Estimates, from a fitted model

For each compound: ML-estimated atomic volume [Å³]; ML-estimated formation enthalpy [eV/atom]
AlHf₄HSe₄: 18.41 -1.17
PtInZn₂: 17.16 -0.45
WSrBa₂N₄: 19.26 -1.08
Nb₂Zn₃H₁₆O₁₆: 9.21 -1.49
Bi₁₃Cs (Fm-3c): 35.2 -0.05
Sm2Ni7Si3: 14.13 -0.68
La2InCsO5 (Pnma): 17.64 -2.88
TaRbGeS₅: 25.1 -0.98